formula; space group; functional; plasma frequency [eV]
CaScAg₄; Cmmm; ML-r²SCAN; 4.52
FeCuSb2Te2As; P-31m; ML-r²SCAN; 2.49
Cu₂PdSiTe₄; C2/c; ML-r2SCAN+rVV10; 2.11
TiMn₆V₃Ni₆; P4/mmm; ML-r²SCAN; 3.21
SnGeRu₄Se₈; Pc; ML-r²SCAN; 1.01
MgPd₁₄In; P4/mmm; ML-r²SCAN; 4.52
BaAuSn₂Ge; I4mm; ML-r²SCAN; 4.44
TaW₈Fe₃; C2/m; ML-r²SCAN; 3.55
Yb₂Th₂NiGeB₁₀; Amm2; ML-r²SCAN; 2.21
PtAu3Zn8; Fmmm; ML-r²SCAN; 7.19
Ca₅Hf₂; C2/c; ML-r²SCAN; 1.53
SnNb3O8; Pmmm; ML-r²SCAN; 3.02